Task: estimate the ML-DFT (r2SCAN) result for Cu2In2GeS3 (P2).
Answer: r2SCAN high-frequency relative permittivity 12